Estimates, from a fitted model

Columns: ML-estimated band gap energy [eV]; ML-estimated formation enthalpy [eV atom⁻¹]; ML-estimated thermal conductivity [W/(m K)]; ML-estimated highest phonon frequency [cm⁻¹]; ML-estimated characteristic Debye temperature [kelvin]
BaFeTeO is 1.2 -1.71 2.3 558 222
CsDyMgSe3 is 2.8 -1.82 1.0 258 182
RbEuSiSe4 is 1.4 -1.36 0.9 420 163
Li3AgAs4Se8 (space group C2/c) is 1.4 -0.50 0.75 325 205
SrSiP1.9V0.1O8 is 4.5 -2.91 3.1 1254 572
GaAg0.9Cl0.1I4O12 is 3.1 -0.54 1.0 866 235
NaEuO2 is 3.5 -2.81 4.9 456 372
Ca3(BO3)P is 3.2 -2.66 4.3 1257 496
K2Ag3Sb3Te7 is 0.8 -0.34 0.44 174 139
Cs2KVCl6 is 2.5 -2.06 0.78 326 171
K3CoB2F11 is 4.8 -3.02 1.7 988 318
NaSc(TeO3)2 is 4.2 -2.00 1.5 782 306
Tm4Sn3TeO12 is 3.2 -2.85 1.8 730 390
P2CrO6 (space group C2/c) is 3.7 -2.43 5.6 1270 523
Cs4Cu2.85Ag0.15Bi9S17 is 0.64 -0.58 0.48 316 189
Ge3P2 is 0.9 -0.10 6.5 342 344
Zr3I8 is 0.58 -1.08 1.4 234 136
Sr0.97Ca0.03O is 5.7 -3.07 6.2 298 428
NaGa0.3Ge3P2.7 is 1.7 -0.25 2.5 407 302
Ga0.9Sb1.1Te0.03 is 0.67 -0.19 6.3 229 256
Sn0.46Al0.54O2 is 4.7 -2.55 14 828 658
FeZnRhO4 is 1.7 -1.50 6.7 650 468
SrGe4Sn2Ir4 is 0.34 -0.50 2.6 289 279
NaSbO2 is 2.8 -1.68 2.8 634 287
CeCl6K2.85Li0.15 is 3.6 -2.44 0.9 273 204
K2Ti2Se9 is 1.3 -0.94 0.9 346 180
Ni0.09Co2.91S4 is 0.38 -0.54 6.7 387 437
TlFeBr3 is 2.7 -0.88 0.64 214 133
Y8Zn6Se4BrN9 is 2.4 -1.47 3.1 628 356
K2Cr2Cd2As2S9 is 1.6 -0.77 1.0 400 243
HoH2BrO2 is 5.4 -2.22 1.6 2329 311
Mg(AlSe2)2 is 3.5 -1.24 2.5 432 265